Output of a DFT surrogate for materials that may not exist (not calculations):

crystal; symmetry; case; method; work function Φ [eV]
LuPt; Cmcm; (001) surface; ML-r²SCAN+rVV10; 3.7
Cr2Cu2As3O; P4/nmm, #129; (001)-oriented surface; ML-r²SCAN; 5.2
Ca-Y compound Ca8Y; I4/mmm, #139; (310)-oriented surface; ML-r²SCAN+rVV10; 2.9
Nb-Au compound NbAu2; I4/mmm, #139; (001)-oriented surface; ML-r²SCAN; 4.8